Properties predicted by machine learning for materials that may not exist (not first-principles results)

With ML-r2SCAN, we obtain for calcium cobalt boride (Ca₂Co₅B₄) [Fmmm] a formation energy of -0.26 eV per atom.
Calculations on Ca4Nb2Sb2P9Pb2O8 [P-1] with ML-r2SCAN yield a formation energy of -1.72 eV per atom.
Calculations on La₄Zr₃SbRh₄O₂₄ [P1̄] with ML-r2SCAN yield a formation energy of -2.46 eV per atom.
With ML-r2SCAN+U+rVV10, we obtain for magnesium chromium oxide (MgCrO₄) [Imma] a formation energy of -2.14 eV per atom.
Calculations on CuAuSe₃S [P2₁/m] with ML-r2SCANh yield a formation energy of -0.14 eV per atom.
With ML-r2SCAN, we obtain for intermetallic Au₂AgAl [P2₁/c] a formation energy of -0.23 eV per atom.
Calculations on yttrium silver sulfide (YAgS₂) [P4̄2₁m] with ML-r2SCAN yield a formation energy of -1.55 eV per atom.
Calculations on Ta₃Nb₃P₁₂W₂O₄₈ [Cmce] with ML-r2SCAN yield a formation energy of -2.55 eV per atom.